Approximate values from a learned model for known or invented materials (not simulated directly)

When a (110) slab of Zr4MgCd (P4/mmm) is calculated with ML-r2SCAN, the surface energy γ is 1.5 J/m^2. When a (100) slab of ZrGe15Mg16 (Im-3m) is calculated with ML-r2SCAN, the surface energy γ is 0.6 J/m^2. We ran ML-r2SCAN on a (112) slab of Fe4Ni7Cu (P-1) and found that its surface energy γ is 2.2 J/m^2. We ran ML-r2SCAN+rVV10 on the (20-21) surface of V2InN (P63/mmc) and found that its surface energy γ is 1.7 J/m^2. When a (100) slab of LaSnO (P4/nmm) is calculated with ML-r2SCAN+rVV10, the surface energy γ is 0.9 J/m^2. We ran ML-r2SCAN+rVV10 on a (10-11) slab of Sn16PoS31 (R3m) and found that its surface energy γ is 0.4 J/m^2. When the (111) surface of ZrPtGa4 (P-4m2) is calculated with ML-r2SCAN+rVV10, the surface energy γ is 1.4 J/m^2. When a (111) slab of ideal beta-cristobalite silicon dioxide is calculated with ML-r2SCAN, the surface energy γ is 1.8 J/m^2.